Output of a DFT surrogate for known or invented materials.

Q: What does ML-r2SCAN give for La3CuTe [Pnma]?
A: The ρ × λ (worst axis) is 78 ×10⁻¹⁶ Ω m².

Q: What does ML-r2SCAN+rVV10 give for Mo₃₁SiS₆₄ [P6̄m2]?
A: The Debye temperature ΘD based on the mean phonon frequency ⟨ω⟩ is 546 K.

Q: What does ML-r2SCAN give for RbLi₂GaN₂ [C2/c]?
A: The energy separation to the next conduction band is 1.21 eV.

Q: What does ML-r2SCAN give for MgSiCuGa [F4̄3m]?
A: The rms band velocity at the Fermi level is 11.3 ×10⁵ m/s.